To the reader: each result here is what a machine-learned model estimates the named functional would give, not a calculation or measurement. Some random noise has been added.

The surrogate hybrid DFT (HSE06) value of the binding energy E_b (energy released on pairing) for neutral defects for a Hf_i-V_Si pair in Si-I is 2.87 eV.
System: a vacancy decorated with four Mg on adjacent substitutional sites in diamond-cubic Ge (Fd-3m) with a single Pt interstitial attached (remark: all defects neutral); functional: surrogate hybrid DFT (HSE06); stepwise interstitial binding energy: about 3.43 eV.
With the surrogate hybrid DFT (HSE06) functional, the Eb for neutral pair from neutral constituents (energy cost of separating the pair) for Hf on Ge's site next to W on Ge's site in zinc-blende SiGe (F-43m, an ordered alloy) works out to 0.60 eV.
For substitutional palladium adjacent to a zinc interstitial defect in elemental silicon, the Eb for neutral defects (energy released on pairing) expected from surrogate hybrid DFT (HSE06) is 2.1 eV.
In the case of the defect in diamond-cubic Ge (Fd-3m) made by adding interstitial Zn to a single AlV defect, the attachment energy (one extra neutral interstitial joining a neutral cluster, positive if bound) from surrogate hybrid DFT (HSE06) is 3.8 eV.
